compound; symmetry; case; functional; remark; result
Sr2Cd2Bi3; C2/m; -; ML-r2SCAN+rVV10; -; estimated bandgap energy 0.00 eV
Ti(10-11) (P63/mmc)/CdAs2O6(10-10) (P-31m); -; -; ML-r2SCAN+rVV10 with HSE06 band edges; this method failed a lab check; φBn 0.17 eV
amorphous Ti73Al27 oxynitride with 30% N; -; -; ML-DFT (r2SCAN); a learned potential made the glass; low-frequency dielectric constant 26.4
(230) BaLa2TiO6 surface; Pc; -; ML-r2SCAN+U+rVV10; -; ionisation energy 5.20 eV
ordered Sc0.125Ga0.875N; Cm; Mg at the Ga position; ML-DD-RSH-CAM; further charges may be stable; trap level Et − Ev (+/0) 0.23 eV
V2HgPdSe8; R-3m; -; ML-DFT (r2SCAN); -; estimated bandgap energy 0.00 eV
Ta3CrMo2Pt3O15; P-1; -; ML-r2SCAN+U; -; effective hole mass 2.98 m_e
TiHf2O6; Immm; -; ML-DFT (r2SCAN); -; formation energy from the elements -3.57 eV per atom